Estimates for ideal, clean interfaces

{"compound": "tetragonal BaS3(100) with a hexagonal LaZn5(11-21) overlayer", "method": "ML-predicted r²SCAN+rVV10", "remark": "this method failed a lab check: work of separation", "interfacial work of separation [J/m²]": 2.02}
{"compound": "Pm-3m CuAu3(111) on P-3m1 BaMg2Sb2(0001)", "method": "ML-predicted r²SCAN+rVV10", "remark": "this method failed a lab check: work of separation", "interfacial work of separation [J/m²]": 1.33}
{"compound": "Pm-3m ThRh3(110) on P-1 Nb2Se9(001)", "method": "ML-predicted r²SCAN+rVV10", "remark": "this method failed a lab check: work of separation", "interfacial work of separation [J/m²]": 2.34}
{"compound": "cubic NaCl(100) with a cubic VFeSb(100) overlayer", "method": "ML-predicted r²SCAN+rVV10", "interfacial work of separation [J/m²]": 0.66}